Surrogate-model predictions

{"compound": "P6/mmm YbSi2(11-21) on Pm-3m NbIr3(100)", "method": "ML-r²SCAN+rVV10", "ideal work of separation (W_sep) [J m⁻²]": 5.05}
{"compound": "film of rhombohedral B6As(01-12) on cubic ZrO2(111)", "method": "ML-r²SCAN+rVV10", "ideal work of separation (W_sep) [J m⁻²]": 1.82}
{"compound": "film of cubic NiAl(110) on cubic Th(100)", "method": "ML-r²SCAN+rVV10", "ideal work of separation (W_sep) [J m⁻²]": 2.72}
{"compound": "film of tetragonal TiAlN2(001) [rock salt (100)] on rhombohedral RbSmS2(0001)", "method": "ML-r²SCAN+rVV10", "remark": "this method failed a lab check: work of separation", "ideal work of separation (W_sep) [J m⁻²]": 0.25}
{"compound": "film of hexagonal MgB2(10-10) on monoclinic BaBiO3(001)", "method": "ML-r²SCAN+rVV10", "remark": "this method failed a lab check: work of separation", "ideal work of separation (W_sep) [J m⁻²]": 3.29}
{"compound": "Ag(001) on V2C(111) (ζ-Fe2N structure)", "method": "ML-r²SCAN+rVV10", "remark": "this method has passed no lab check, and failed one on pairs that react", "separation work [J m⁻²]": 2.45}
{"compound": "Pm-3m TbMg(111) on Pm-3m NdCd(111)", "method": "ML-r²SCAN+rVV10", "ideal work of separation (W_sep) [J m⁻²]": 2.37}
{"compound": "film of rhombohedral RbTmO2(10-11) on tetragonal Ga2Te5(101)", "method": "ML-r²SCAN+rVV10", "ideal work of separation (W_sep) [J m⁻²]": 0.96}
{"compound": "film of tetragonal ZrO2(100) on tetragonal Ba2HfS4(001)", "method": "ML-r²SCAN+rVV10", "ideal work of separation (W_sep) [J m⁻²]": 0.61}
{"compound": "RuAl(110)/SrMoO4(112) (scheelite type)", "method": "ML-r²SCAN+rVV10", "remark": "this method failed a lab check: a work of adhesion's change between two substrates", "separation work [J m⁻²]": 0.82}
{"compound": "Al3Sc(111)/Nb2C(01−11) (anti-CdI2 type)", "method": "ML-r²SCAN+rVV10", "remark": "this method has passed no lab check, and failed one on pairs that react", "separation work [J m⁻²]": 3.07}
{"compound": "Fm-3m Ni(100) on Fm-3m ZrN(100)", "method": "ML-r²SCAN+rVV10", "ideal work of separation (W_sep) [J m⁻²]": 2.99}
{"compound": "Hf(0001) on RuB2(210) (ruthenium diboride structure)", "method": "ML-r²SCAN+rVV10", "remark": "this method has passed no lab check, and failed one on pairs that react", "separation work [J m⁻²]": 5.01}
{"compound": "film of cubic SrMg(100) on tetragonal NbRu(110)", "method": "ML-r²SCAN+rVV10", "ideal work of separation (W_sep) [J m⁻²]": 2.66}
{"compound": "Pm-3n Nb3Au(111) on P63/mmc GaS(0001)", "method": "ML-r²SCAN+rVV10", "remark": "this method failed a lab check: work of separation", "ideal work of separation (W_sep) [J m⁻²]": 1}
{"compound": "film of cubic LiAlSi(110) on orthorhombic Ag2SO4(011)", "method": "ML-r²SCAN+rVV10", "ideal work of separation (W_sep) [J m⁻²]": 1.92}
{"compound": "film of orthorhombic FeAl3Si2(100) on cubic NbN(100)", "method": "ML-r²SCAN+rVV10", "ideal work of separation (W_sep) [J m⁻²]": 1.77}
{"compound": "film of cubic HoMg(110) on cubic TaN(100)", "method": "ML-r²SCAN+rVV10", "ideal work of separation (W_sep) [J m⁻²]": 2.61}
{"compound": "film of cubic Ta(100) on hexagonal BaAg5(11-21)", "method": "ML-r²SCAN+rVV10", "ideal work of separation (W_sep) [J m⁻²]": 2.46}
{"compound": "film of hexagonal Ho(0001) on rhombohedral RbLuS2(10-14)", "method": "ML-r²SCAN+rVV10", "remark": "this method failed a lab check: work of separation", "ideal work of separation (W_sep) [J m⁻²]": 1.09}
{"compound": "R-3m NaTmS2(10-14) on Pnma SrZnO2(001)", "method": "ML-r²SCAN+rVV10", "ideal work of separation (W_sep) [J m⁻²]": 1.05}
{"compound": "film of tetragonal WB(112) on orthorhombic AlO2H(100)", "method": "ML-r²SCAN+rVV10", "remark": "this method failed a lab check: work of separation", "ideal work of separation (W_sep) [J m⁻²]": 0.59}
{"compound": "Fm-3m Rh(110) on C2/m Nb6C5(11-1)", "method": "ML-r²SCAN+rVV10", "ideal work of separation (W_sep) [J m⁻²]": 4.4}
{"compound": "film of cubic Pt(110) on tetragonal Ag2BaGeS4(100)", "method": "ML-r²SCAN+rVV10", "remark": "this method failed a lab check: work of separation", "ideal work of separation (W_sep) [J m⁻²]": 1.67}